formula & functional & remark & Schottky barrier height for electrons [eV] \\
\hline
TaC (100) contact to SnS monolayer & ML-r2SCAN+rVV10 with HSE06 band edges & this method failed a lab check & 0.54 \\
monolayer PtS2 on VTe2 & ML-r2SCAN+rVV10 with HSE06 band edges & this method failed a lab check & 0.74 \\
Ni (100) contact to HfS2 monolayer & ML-r2SCAN+rVV10 with HSE06 band edges & this method failed a lab check & 0.43 \\
PtTe contact to BiOCl monolayer & ML-r2SCAN+rVV10 with HSE06 band edges & this method failed a lab check & 0.15 \\